Neural-network predictions for possibly hypothetical materials.

Compound; Functional; Remark; Density ρ [g cm⁻³]
aluminum silicon barium oxynitride glass (Si/(Al+Si+Ba) = 0.39, Ba/(Al+Si+Ba) = 0.06, N/(N+O) = 0.4); ML-r2SCAN+rVV10; a learned potential made the glass; 3.20